## GaAs/In0.125Al0.6875Ga0.1875As0.6875Sb0.3125 on GaAs(001)
ML-HSE06+SOC results
remark: this method failed a lab check
VBO (GaAs − In0.125Al0.6875Ga0.1875As0.6875Sb0.3125): -0.21 eV

## In2Cd3Zn3S8 (#1)
ML-DFT-r2SCAN results
total (electronic + ionic) dielectric constant: 10.1